Crystal; Symmetry; System; Theory; Remark; Result
Sr4TlSi3O7F7; P-6; -; ML-r²SCAN; -; second-order elastic constant C12 52 GPa
Si20H14Cl2; P21/c; -; ML-r2SCAN+rVV10; -; conduction-band effective mass along c 0.93 m0
K3Rb4Na9Se6S2; P212121; -; ML-r2SCAN+SOC; -; CB spin splitting 0.0 meV
intermetallic MoMn8Ru3; P3m1; -; ML-r²SCAN; -; P(EF) 9 %
Ca2(HPO3)Br2; Pnma; -; ML-r2SCAN+U shifted to the HSE06 gap; -; ideal solar conversion efficiency of a 0.5 micron thick PV cell without phonon-assisted absorption 0.0 %
LiB13C2; Imma; Se on C's site; ML-r2SCAN with HSE06 band edges; further charges may be stable; (−1/0) level's depth below the conduction band minimum 1.06 eV
Ra2La3Si6Rh3Au5; P3m1; -; ML-r²SCAN; -; mass density 8.95 g/cc
LiGeSeS; P1; calculated at 300 K; ML-r2SCAN+rVV10; -; thermal diffusivity of the lattice 1.88 mm²/s
dichromium phosphide; P-62m; -; ML-r²SCAN; -; Debye temperature from the mean phonon frequency 461 K
ScNaP4O12; C2/c; -; ML-r²SCAN; -; K 46 GPa
TcReNb2Ta2O17; P42/m; -; ML-r²SCAN; -; E 89 GPa
LiCrAs2 (lithium chromium arsenide); Pca21; -; ML-r2SCAN+rVV10; -; mass density 4.87 g/cc